formula & theory & remark & formation energy per atom (ΔE$_{f}$) [eV/atom] \\
\hline
amorphous magnesium tantalum germanium oxide (Mg$_{0.56}$Ta$_{0.33}$Ge$_{0.11}$O$_{1.605}$) & ML-r²SCAN & a learned potential made the glass & -2.85 \\
amorphous Sb34Si7Se28S31 & ML-r2SCAN+D3 & a learned potential made the glass & -0.28 \\